Estimates for ideal, clean interfaces

When Fm-3m Ag(110) on P63/mmc MoTe2(0001) is calculated with ML-predicted r²SCAN+rVV10 (remark: this method failed a lab check: work of separation), the work of separation per unit area is 0.85 J/m².

When P4/mmm CuAu(001) on F-43m AlAs(110) is calculated with ML-predicted r²SCAN+rVV10 (remark: this method failed a lab check: work of separation), the work of separation per unit area is 1.89 J/m².

We ran ML-predicted r²SCAN+rVV10 on Fm-3m Al(110) on P21/m Ta2Se3(10-1) and found that its work of separation per unit area is 0.76 J/m².

When I-4 ZnGa2S4(100) on Fd-3m Ca2Ta2O7(100) is calculated with ML-predicted r²SCAN+rVV10, the work of separation per unit area is 1.05 J/m².

We ran ML-predicted r²SCAN+rVV10 on K(100) (Im-3m) covered by LaZn5(10-10) (P6/mmm) and found that its work of separation per unit area is 0.94 J/m².

When BaAg2(011) (Imma) covered by Ti(0001) (P63/mmc) is calculated with ML-predicted r²SCAN+rVV10, the work of separation per unit area is 1.99 J/m².

We ran ML-predicted r²SCAN+rVV10 on CaTi2O4(001) (Cmcm) covered by Ni2In3(10-10) (P-3m1) and found that its work of separation per unit area is 1.62 J/m².

We ran ML-predicted r²SCAN+rVV10 on Ga3PO7(11-20) (R3m) covered by NbAs(001) (I41md) (remark: this method failed a lab check: work of separation) and found that its work of separation per unit area is 3.46 J/m².

We ran ML-predicted r²SCAN+rVV10 on Pt(100) (Fm-3m) covered by Ni3P(100) (I-4) and found that its work of separation per unit area is 3.9 J/m².

When Er(10-11) (P63/mmc) covered by Sr(0001) (P63/mmc) is calculated with ML-predicted r²SCAN+rVV10, the work of separation per unit area is 1.38 J/m².

We ran ML-predicted r²SCAN+rVV10 on Tb2O2Te(103) (I4/mmm) covered by ScSe(100) (Fm-3m) (remark: this method failed a lab check: work of separation) and found that its work of separation per unit area is 0.92 J/m².

We ran ML-predicted r²SCAN+rVV10 on Pt2Si(100) (I4/mmm) covered by ScGe2(010) (Cmcm) and found that its work of separation per unit area is 2.99 J/m².

We ran ML-predicted r²SCAN+rVV10 on P-4m2 HgCdTe2(100) [zincblende (110)] on Cmce KO(010) and found that its work of separation per unit area is 0.31 J/m².

We ran ML-predicted r²SCAN+rVV10 on BaHI(001) (P4/nmm) covered by Zr2Se(010) (Pnnm) (remark: this method failed a lab check: work of separation) and found that its work of separation per unit area is 0.51 J/m².

When NaBr(100) (Fm-3m) covered by Nb4N5(001) (I4/m) is calculated with ML-predicted r²SCAN+rVV10 (remark: this method failed a lab check: work of separation), the work of separation per unit area is 0.51 J/m².

We ran ML-predicted r²SCAN+rVV10 on Im-3m Ta(100) on P63/mmc Tm(0001) and found that its work of separation per unit area is 3.34 J/m².

When P3121 AlPO4(10-10) on Pca21 HfO2(210) is calculated with ML-predicted r²SCAN+rVV10, the work of separation per unit area is 1.72 J/m².

When Nb2Se3(10-1) (P21/m) covered by CuS2(110) (Pa-3) is calculated with ML-predicted r²SCAN+rVV10, the work of separation per unit area is 0.41 J/m².

When ZrGe(010) (Pnma) covered by Mg(0001) (P63/mmc) is calculated with ML-predicted r²SCAN+rVV10, the work of separation per unit area is 1.7 J/m².

We ran ML-predicted r²SCAN+rVV10 on Al(111) on NiSi(011) (MnP structure) (remark: this method has passed no lab check, and failed one on pairs that react) and found that its interface separation energy is 2.33 J/m².

When a film of Pd(111) on TaN-ended tungsten carbide-type TaN(10−11) is calculated with ML-predicted r²SCAN+rVV10 (remark: this method has passed no lab check, and failed one on pairs that react), the interface separation energy is 3.65 J/m².

We ran ML-predicted r²SCAN+rVV10 on HfO2(111) (Fm-3m) covered by Sb2Te(0001) (P-3m1) (remark: this method failed a lab check: work of separation) and found that its work of separation per unit area is 0.3 J/m².

When P63/mmc Os(0001) on P4/mmm TiAl(101) is calculated with ML-predicted r²SCAN+rVV10, the work of separation per unit area is 5.85 J/m².

When Ca4Al6O13(100) (I-43m) covered by Mo2N(101) (I41/amd) is calculated with ML-predicted r²SCAN+rVV10 (remark: this method failed a lab check: work of separation), the work of separation per unit area is 1.17 J/m².